Machine-learning estimates, not calculations

ML-predicted r2SCAN+rVV10 predicts that the tetragonal ZrH2 (112)/rhombohedral Bi (01-12) interface has a work of separation (WoS) of 1.63 J m⁻².

ML-predicted r2SCAN+rVV10 gives the orthorhombic Nb3B4 (001)/cubic AgCl (110) interface (remark: this method failed a lab check: work of separation) a work of separation (WoS) of 1.99 J m⁻².

ML-predicted r2SCAN+rVV10 gives the tetragonal CdSnP2 (101)/rhombohedral RbTmO2 (0001) interface a work of separation (WoS) of 0.37 J m⁻².

ML-predicted r2SCAN+rVV10 predicts that Tl (0001) on an IrSi (011) (MnP type) substrate (remark: this method has passed no lab check, and failed one on pairs that react) has an interfacial cleavage energy of 1.47 J m⁻².

ML-predicted r2SCAN+rVV10 gives the cubic MgPd (100)/cubic Cu (111) interface a work of separation (WoS) of 3.09 J m⁻².

ML-predicted r2SCAN+rVV10 predicts that Fm-3m NbC(100) on P-6m2 MoP(0001) has a work of separation (WoS) of 4.2 J m⁻².

ML-predicted r2SCAN+rVV10 gives the monoclinic Co2Al9 (011)/cubic CoAl (100) interface a work of separation (WoS) of 5.75 J m⁻².

ML-predicted r2SCAN+rVV10 gives I4/m Nb5Te4(100) on Fm-3m Pd(100) a work of separation (WoS) of 1.91 J m⁻².